Estimates, from a fitted model

For each compound: ML-estimated conduction-band effective mass [m₀]; ML-estimated Debye characteristic temperature [K]
Al2Fe2.87Co0.13Si3 (P-1, #2) is 2.47 638